* As2BeGeNa2(0001) [P3m1]: ML-r2SCAN surface energy γ 0.48 J m-2
* As22Ga4Se34Te40 glass: ML-HSE06 (remark: a learned potential made the glass) predicted band gap (tail states excluded) 1.53 eV